Estimates for ideal, clean interfaces

Ru$_7$B$_3$ (0001)/LiPd (0001) by estimated r²SCAN+rVV10 => work of separation 3.33 J/m²
Rh (111)/Co$_2$AlSi$_2$ (0001) by estimated r²SCAN+rVV10 => work of separation 4.58 J/m²
WSi$_2$ (001)/Pt$_5$Se$_4$ (001) by estimated r²SCAN+rVV10 => work of separation 2.05 J/m²
TiRe (100)/Th (111) by estimated r²SCAN+rVV10 => work of separation 4.57 J/m²
tetragonal MoO$_2$ (100)/SrSn (010) by estimated r²SCAN+rVV10 => work of separation 1.51 J/m²
P4/nmm SnO(001) on I4/m Ba2CaWO6(001) by estimated r²SCAN+rVV10 => work of separation 0.38 J/m²
Pd (111)/As$_2$Te$_3$ (100) by estimated r²SCAN+rVV10 (remark: this method failed a lab check: work of separation) => work of separation 2.14 J/m²
Im-3m W(110) on R-3m MgAl2Se4(0001) by estimated r²SCAN+rVV10 (remark: this method failed a lab check: work of separation) => work of separation 0.69 J/m²
TiAlN$_2$ (001) [rock salt (100)]/hexagonal YSi$_2$ (10$\bar{1}$0) by estimated r²SCAN+rVV10 => work of separation 2.73 J/m²
Sn (101)/V$_2$GaC (0001) by estimated r²SCAN+rVV10 => work of separation 3.32 J/m²
Ir$_4$Si$_5$ (100)/MnPt (110) by estimated r²SCAN+rVV10 => work of separation 3.31 J/m²
Ti$_2$GaC (10$\bar{1}$0)/MnIr (112) by estimated r²SCAN+rVV10 => work of separation 3.16 J/m²